Estimates for ideal, clean interfaces

Crystal, Method, Remark, Work of separation [J/m²]
P4/nmm CaHBr(001) on F-43m CdTe(110), ML-r2SCAN+rVV10, -, 0.17
F-43m ZnS(100) on Pa-3 SrN2O6(100), ML-r2SCAN+rVV10, -, 0.32
Pnma LaScO3(100) on Pnma LaLuO3(100), ML-r2SCAN+rVV10, -, 2.8
Hf₂S (0001)/BaSnO₃ (110), ML-r2SCAN+rVV10, this method failed a lab check: work of separation, 4.49
Pt₂Ge₃ (100)/cubic ZrO₂ (111), ML-r2SCAN+rVV10, this method failed a lab check: work of separation, 0.97
AlInAs₂ (112) [zincblende (110)]/FeP₂ (101), ML-r2SCAN+rVV10, -, 1.53
PtSb (101̄1)/NbGa₃ (001), ML-r2SCAN+rVV10, -, 2.41
DyH₂ (111)/AlAsO₄ (0001), ML-r2SCAN+rVV10, this method failed a lab check: work of separation, 2.16
LuRh₂ (110)/Ag (110), ML-r2SCAN+rVV10, -, 3.09
Imm2 Cu2GeTe3(010) on R-3m RbTmO2(0001), ML-r2SCAN+rVV10, this method failed a lab check: work of separation, 0.34
Nb (100)/CaTi₂O₄ (021), ML-r2SCAN+rVV10, -, 3.22
NdSe (100)/MgS (100), ML-r2SCAN+rVV10, this method failed a lab check: work of separation, 0.6